Estimated by a model fitted to DFT

| formula | functional | remark | W$_{sep}$ [J m-2] |
|---|---|---|---|
| triclinic HfZrO$_{4}$(110) [baddeleyite (110)] with a hexagonal Co(0001) overlayer | estimated r²SCAN+rVV10 | this method failed a lab check: work of separation | 1.37 |
| monoclinic TaSb$_{2}$(001) with a cubic LaB$_{6}$(111) overlayer | estimated r²SCAN+rVV10 | - | 2.4 |
| trigonal Ti$_{2}$O(0001) with a cubic HfB$_{12}$(111) overlayer | estimated r²SCAN+rVV10 | - | 8.82 |
| perovskite Ti$_{3}$AlC(100) with a hexagonal AuSn(10-11) overlayer | estimated r²SCAN+rVV10 | - | 2.56 |
| trigonal BaMg$_{2}$Bi$_{2}$(0001) with a hexagonal Nb$_{4}$AlC$_{3}$(0001) overlayer | estimated r²SCAN+rVV10 | this method failed a lab check: work of separation | 2.07 |
| Al(111)/TiSi$_{2}$(001) (C49 structure) | estimated r²SCAN+rVV10 | this method has passed no lab check, and failed one on pairs that react | 2.08 |
| SnSe(100) (Pnma) with a hexagonal HfB$_{2}$(0001) overlayer | estimated r²SCAN+rVV10 | this method failed a lab check: work of separation | 2.45 |
| P63/mmc Tm(10-11) on R-3m LiRhO2(0001) | estimated r²SCAN+rVV10 | this method failed a lab check: work of separation | 2.71 |
| trigonal CaSb$_{2}$O$_{6}$(10-12) with a tetragonal TiAl$_{3}$(112) overlayer | estimated r²SCAN+rVV10 | this method failed a lab check: work of separation | 2.17 |
| trigonal SrMg$_{2}$N$_{2}$(10-11) with a TiSi$_{2}$(010) (Cmcm) overlayer | estimated r²SCAN+rVV10 | this method failed a lab check: work of separation | 1.68 |
| cubic AlP(111)A with an orthorhombic Cs$_{2}$S$_{3}$(110) overlayer | estimated r²SCAN+rVV10 | - | 0.52 |
| tetragonal Ba$_{2}$HfS$_{4}$(101) with a cubic HfO$_{2}$(111) overlayer | estimated r²SCAN+rVV10 | - | 0.59 |